Learned estimates of DFT results for possibly hypothetical materials (not simulated directly)

At the ML-r2SCAN+rVV10 level, the (10-14) surface of Na3CaY3Te7 (R3m) shows an ionization potential (IP) of 4.97 eV.

At the ML-r2SCAN+rVV10 level, the (21-1) face of C22H16F6O2S2 (P-1) shows an ionization potential (IP) of 5.54 eV.